Formula & Symmetry & System & Theory & Remark & Result \\
\hline
Al$_{0.3125}$Ga$_{0.6875}$Sb/In$_{0.4375}$Al$_{0.5625}$As interface, pseudomorphic on GaAs$_{0.125}$Sb$_{0.875}$(110) & - & - & ML-HSE06 + spin-orbit coupling & this method failed a lab check & barrier height for holes going from the first layer to the second layer 0.77 eV \\
glassy SbPTe (atomic ratio Sb:P:Te = 55:14:31) & - & - & ML-r2SCAN+rVV10 & a learned potential made the glass & energy of formation 0.09 eV/atom \\
Na2LiInF6 & P21/c & - & ML-r²SCAN & - & electron band mass 0.68 m_e \\
YFeO3 & R-3c & - & ML-HSE06, on the structure from r2SCANh & - & optical dielectric constant ε$_∞$ calculated with HSE06 4.99 \\
triclinic Sc$_2$InIO$_8$ & P$\bar{1}$, #2 & - & ML-r2SCAN+rVV10 & - & predicted energy band gap 2.46 eV \\
W4Mn & I4/m & - & ML-r2SCAN, quasi-harmonic to first order & - & average linear CTE at room temperature (r2SCAN) 5.4 ppm/K \\
rhombohedral CdZnO$_2$ & R$\bar{3}$m, #166 & vacancy on the O sublattice, under the most favorable growth conditions for the defect & ML-r2SCAN with HSE06 band edges & further charges may be stable & E$_{form}$ (E$_F$ at midgap) -1.12 eV \\
Mg2Rh12Sb7 & P-3 & - & ML-r²SCAN & - & plasma frequency ω$_p$ 2.26 eV \\
hexagonal Ti$_3$Ta$_2$N$_5$(10$\bar{1}$0) surface & P6$_3$/mmc, #194 & - & ML-GGA-PBEsol & - & E$_{surf}$ 2.43 J m-2 \\
rhombohedral Hf$_6$AlSb$_4$Mo$_3$N$_4$ & R$\bar{3}$m, #166 & - & ML-r²SCAN & - & shear elastic modulus 61 GPa \\
glassy GaSbSe (atomic ratio Ga:Sb:Se = 24:7:69) & - & - & ML-r2SCAN+D3 & a learned potential made the glass & ΔE$_f$ -0.34 eV/atom \\
cubic Mg$_2$GaSbO$_6$(1 1 0) surface & Fm$\bar{3}$m, #225 & from the bulk band edges & ML-r²SCAN & - & E$_{vac}$ − E$_{VBM}$ 7.80 eV \\
amorphous As52Se33O15 & - & - & ML-r2SCAN+D3 & a learned potential made the glass & ΔE$_f$ -0.17 eV/atom \\
YScO3/PbTiO3 on KTaO3(001) & - & - & an ML model of a dielectric-dependent hybrid + spin-orbit coupling & this method failed a lab check & barrier height for electrons going from the first layer to the second layer -3.09 eV \\
triclinic Hf$_2$TaNb$_5$(1 1 1) surface & P1, #1 & - & ML-r²SCAN & - & E$_{surf}$ 2.19 J m-2 \\
Fm-3m NbN(100) on R-3m CdCN2(01-12) & - & - & ML-r2SCAN+rVV10 with HSE06 band edges & this method failed a lab check & Schottky barrier height for electrons 1.24 eV \\